Estimates, from a fitted model

# ML-estimated room-temperature thermal conductivity [W/(m K)]; ML-estimated highest zone-center phonon frequency [cm⁻¹]; ML-estimated formation enthalpy [eV per atom]
R-3 SrMg(CO3)2 3.32, 1457, -2.43
PtNb$_{2}$Se$_{6}$ 4.76, 292, -0.75
Sr$_{3}$F$_{2}$O$_{2}$ 3.61, 350, -3.58
Ta0.3Nb1.7Te 4.55, 247, -0.37
CsZr3Tl12BiS14 0.384, 342, -0.84
LaInSb 8.7, 162, -0.89
Rb4NiTeO6 1.14, 689, -1.62
AgFe$_{3}$EuSbP$_{3}$ 2.21, 418, -0.54